Estimates, from a fitted model

# ML-estimated formation energy [eV/atom]; ML-estimated coefficient of thermal conductivity [W/(cm K)]; ML-estimated volume per atom [Å³]
Ce2Pt: -0.8, 0.033, 27.6
bromine pentoxide: 0.03, 0.022, 15.94
GeF3 [P21/c]: -2.4, 0.018, 14.57
AlCoO2.235S0.75: -2.1, 0.055, 12.73
Si0.94Sn0.06 [Fd-3m]: -0.02, 0.36, 20.9
Al0.91Se1.8S0.2: -0.9, 0.012, 25.3
FeLi12SAu10: -0.48, 0.18, 15.44
CuMg [Pm-3m]: -0.10, 1.9, 15.46